# Estimates from a network trained on simulations for real and hypothetical materials (not simulated directly)

* platinum(001) in contact with fluorite-structured strontium fluoride (110): ML-r2SCAN+rVV10 interfacial distance 2.48 angstrom
* molybdenum(110) in contact with FeB-structured titanium monosilicide (210): ML-r2SCAN+rVV10 interfacial distance 1.88 angstrom
* Be(0001) on Si-ended CoSi(111) (FeSi structure): ML-r2SCAN+rVV10 interfacial distance 1.28 angstrom
* In(101) on Y2O3(110) (bixbyite structure): ML-r2SCAN+rVV10 interfacial distance 2.53 angstrom
* vanadium(110) in contact with valentinite-structured antimony trioxide (100): ML-r2SCAN+rVV10 interfacial distance 1.84 angstrom
* Ga(010) on C(0001) (graphite structure): ML-r2SCAN+rVV10 interfacial distance 3.62 angstrom
* Ce(001) on AlF3(10−10) (rhombohedral trifluoride structure): ML-r2SCAN+rVV10 interfacial distance 1.81 angstrom
* copper(111) in contact with TiSi-terminated Mn5Si3-structured pentatitanium trisilicide (10$\bar{1}$1): ML-r2SCAN+rVV10 interfacial distance 1.53 angstrom
* Cu$_3$Au(111) in contact with rutile-structured ruthenium dioxide (110): ML-r2SCAN+rVV10 interfacial distance 1.48 angstrom
* gallium(010) in contact with orthorhombic perovskite-structured calcium titanate (001): ML-r2SCAN+rVV10 interfacial distance 1.78 angstrom
* Cu$_3$Au(111) in contact with ζ-Fe2N-structured dimolybdenum carbide (101): ML-r2SCAN+rVV10 interfacial distance 1.85 angstrom
* platinum(111) in contact with B-terminated rhombohedral MoB2-structured molybdenum diboride (0001): ML-r2SCAN+rVV10 interfacial distance 1.92 angstrom